ML estimates for known or invented materials (not first-principles results)

crystal  symmetry  theory  bulk modulus [GPa]
ScNi3  R-3m  ML-DFT (PBEsol)  175
LaReAsO  #129  ML-DFT (r2SCAN)  105